About these data: all values are estimated by a machine-learned model of the named method and are neither calculated nor measured. Some random noise has been added.

The table lists the ML-estimated HSE06 binding energy (neutral pair relative to its separate neutral parts, positive if bound) for one Li atom in place of a host Ce atom with interstitial Na as its nearest neighbour in CeO2 (Fm-3m) as 4.0 eV.
The value we adopt for the ML-estimated HSE06 pair binding energy (energy of the isolated neutral defects minus that of the neutral pair) of the Hf_In substitutional defect and one Pd atom in place of a host In atom in adjacent positions in the zinc-blende InP lattice is about 0.7 eV.
Using ML-estimated HSE06, we find that the defect-pair binding energy (all species neutral, positive for attraction) for bulk 2H-MoS2 containing Se on the S sublattice and substitutional Be on the Mo site as nearest neighbours is 0.3 eV.
At the ML-estimated HSE06 level, the pairwise binding energy for a pair of adjacent defects in bulk 2H-MoS2 comprising vanadium occupying one Mo site and substitutional Se on the S site (remark: all defects neutral) is 0.1 eV.
The binding energy (neutral pair relative to its separate neutral parts, positive if bound) obtained with ML-estimated HSE06 for P on the O sublattice directly beside the Cr_i defect in SnO2 (P42/mnm) is 2.8 eV.
If ML-estimated HSE06 is used for a single Cd atom replacing Sn in the first coordination shell of a vacancy on the O sublattice in SnO2 (P42/mnm), the resulting defect binding energy (pair and separate parts all uncharged, positive means bound) is 3.9 eV.
In the ML-estimated HSE06 description of a defect pair in bixbyite In2O3 with interstitial Ti next to a single Hf atom replacing In, the binding energy (neutral pair relative to its separate neutral parts, positive if bound) is -0.7 eV.
Modelling a pair of adjacent defects in rhombohedral LaAlO3 comprising an interstitial Al atom and a single Cu atom replacing La with ML-estimated HSE06, one finds that the pair binding energy (energy of the isolated neutral defects minus that of the neutral pair) is about 8.34 eV.
For a vacant As site adjacent to one Mo atom in an interstitial position in AlAs, the ML-estimated HSE06 neutral-pair binding energy (positive when the pair is more stable than its separate neutral parts) is 1.8 eV.
ML-estimated HSE06 defect-pair binding energy (all species neutral, positive for attraction) for a complex of Si occupying one O site and one P atom in place of a host O atom at nearest-neighbour separation in ZnO (P63mc): 1.4 eV.
ML-estimated HSE06 pair binding strength (energy by which the neutral pair lies below its separate neutral constituents) for the first-neighbour pair formed by Co at a site normally held by Sc and the Ge_Sc substitutional defect in Sc2O3 (Ia-3): 0.3 eV.
Entry for Cr at a site normally held by Si with an empty N lattice site as its nearest neighbour in β-Si3N4: ML-estimated HSE06 neutral-pair binding energy = 3.7 eV.
